Estimated by a model fitted to DFT

Q: What does estimated r2SCAN+rVV10 give for Co₂Si(101) [Pnma] deposited on Pt(111) [Fm3̄m]?
A: The work of separation is 4.48 J/m².

Q: What does estimated r2SCAN+rVV10 give for Sc₅Si₃(101̄0) [P6₃/mcm] deposited on V₃Sb(110) [Pm3̄n]?
A: The work of separation is 4.16 J/m².

Task: estimate the estimated r2SCAN+rVV10 result for LiYF₄(112) with a Pb(111) overlayer (remark: this method failed a lab check: a work of adhesion's change between two substrates).
Answer: work of separation 0.26 J/m²

Task: estimate the estimated r2SCAN+rVV10 result for Cmcm NbB(010) on Ia-3 Lu2O3(100) (remark: this method failed a lab check: work of separation).
Answer: work of separation 1.65 J/m²

Q: What does estimated r2SCAN+rVV10 give for Ru(101̄0) [P6₃/mmc] deposited on Pt₂Si(101) [I4/mmm]?
A: The work of separation is 3.68 J/m².

Task: estimate the estimated r2SCAN+rVV10 result for KSnAs(101̄0) [P6₃mc] deposited on Sr₃Sn₂O₇(100) [Cmcm].
Answer: work of separation 0.72 J/m²

Q: What does estimated r2SCAN+rVV10 give for graphite-type C(0001) with a Cd(0001) overlayer (remark: this method failed its lab check)?
A: The work of separation is 0.36 J/m².

Q: What does estimated r2SCAN+rVV10 give for YNi₂(111) [Fd3̄m] deposited on WC(112̄0) [P6̄m2]?
A: The work of separation is 4.05 J/m².

Q: What does estimated r2SCAN+rVV10 give for V₃S(110) [I4̄2m] deposited on LiO(101̄2) [P6₃/mmc] (remark: this method failed a lab check: work of separation)?
A: The work of separation is 6.27 J/m².

Q: What does estimated r2SCAN+rVV10 give for TaTe₂(201̄) [C2/m] deposited on CaZn₂As₂(0001) [P3̄m1] (remark: this method failed a lab check: work of separation)?
A: The work of separation is 0.44 J/m².

Q: What does estimated r2SCAN+rVV10 give for IrO₂(101) with an Al(111) overlayer (remark: this method has passed no lab check, and failed one on pairs that react)?
A: The work of separation is 4.22 J/m².

Task: estimate the estimated r2SCAN+rVV10 result for CuMnAs(100) [P4/nmm] deposited on TiW(100) [Fd3̄m] [bcc (100)].
Answer: work of separation 3.26 J/m²